Estimates for ideal, clean interfaces

compound, functional, remark, work of separation [J/m²]
tetragonal BiOCl(001) on an orthorhombic perovskite BaTiO₃(100) substrate, ML-r2SCAN+rVV10, -, 0.59
body-centered cubic Na(110) on a SiO₂(100) [P4₁2₁2] substrate, ML-r2SCAN+rVV10, this method failed a lab check: work of separation, 2.66
cubic Ag₂O(100) on a cubic MgSe₂(100) substrate, ML-r2SCAN+rVV10, -, 1.69
trigonal MgI₂(0001) on a monoclinic V₂O₅(001) substrate, ML-r2SCAN+rVV10, -, 0.2
Fm-3m Al(110) on P63/mmc V2AlC(0001), ML-r2SCAN+rVV10, -, 3.91
hexagonal CaAgP(101̄0) on a cubic Mg₂Sn(111) substrate, ML-r2SCAN+rVV10, -, 1.35
trigonal ZrTe₂(0001) on a hexagonal Si₃N₄(0001) substrate, ML-r2SCAN+rVV10, this method failed a lab check: work of separation, 0.48
Pnma BaBr2(100) on P-1 Mg2V2O7(010), ML-r2SCAN+rVV10, -, 0.7